Estimates, from a fitted model

compound | ML-estimated band gap [eV]
In₂NaBr₇ | 3.77
SrCd2N2 | 1.02
AlSr₂NdO₅ | 5.58
YNaS₂O₈ | 7.44
Ru₀.₄₅Re₂.₅₅Se₄Cl | 1.14
KCuP₂Se₈ | 1.70
MgTi₂As₂O₁₀ | 3.24
Gd₂CF₂ | 1.17
Mg₀.₉₅₉Ni₀.₀₄₁Se | 3.73
NaLi₂Sb₀.₈Ge₀.₂ | 1.23
KLiNb2O6 | 3.51
Ca₃Rb₂Sb₄O₁₄ | 3.88
CaS₀.₁₅Se₀.₈₅ | 3.89
MgNdAsO | 1.99
AgIn₀.₉₃Sn₀.₀₇O₂ | 3.00
Ba₂Y₀.₉₄La₀.₀₆GaTe₅ | 1.09
P₃As₂O₉ | 5.27
AgDyEuO₃ | 2.17
In8S4.1Te10.9 (C2/c) | 1.19
Mg₀.₃Ca₀.₇Te | 3.14
AgCB₆ | 2.14
In₂BaSiS₆ | 3.10
Zr₀.₅₈Ti₀.₄₂S₃ (P2₁/m, No. 11) | 1.44
SrPr2Te4 | 1.37